Pu8Ba2Ga (C2/m)
functional: ML-DFT-r2SCAN
shear modulus: 17.7 GPa

Sr2Rh3Ir2Mn4 (F222)
functional: ML-DFT-r2SCAN
shear modulus: 45.2 GPa

KTa6Te8 (P-3)
functional: ML-DFT-r2SCAN
shear modulus: 44.5 GPa

MgNi3Ge6 (R-3m)
functional: ML-DFT-r2SCAN
shear modulus: 40.1 GPa

BaHf2N3 (Fddd)
functional: ML-DFT-r2SCAN
shear modulus: 95 GPa

SrCuMoPbO6 (P21)
functional: ML-r2SCAN+U
shear modulus: 46.8 GPa

C24H20Br4O4 (P-1)
functional: ML-r2SCAN+rVV10
shear modulus: 5.6 GPa

W2CrPtN (P4/mmm)
functional: ML-DFT-r2SCAN
shear modulus: 149 GPa

Ca4GaTiGe2 (Pm)
functional: ML-DFT-r2SCAN
shear modulus: 30.9 GPa

CoSn12C16N3 (P1)
functional: ML-DFT-r2SCAN
shear modulus: 47.1 GPa

V3Se4 (C2/m)
functional: ML-DFT-r2SCAN
shear modulus: 50 GPa

Zr3Pd (Pm-3n)
functional: ML-DFT-r2SCAN
shear modulus: 29.2 GPa

Ba8Sr16VMo7S48 (C2/c)
functional: ML-DFT-r2SCAN
shear modulus: 17.1 GPa

Ba3SrMo4O16 (P-4)
functional: ML-r2SCAN+U
shear modulus: 27.6 GPa

Sr3Mg3Nb4AlFe (R-3m)
functional: ML-DFT-r2SCAN
shear modulus: 24.8 GPa

GdTb3O6 (R-3)
functional: ML-DFT-r2SCAN
shear modulus: 60 GPa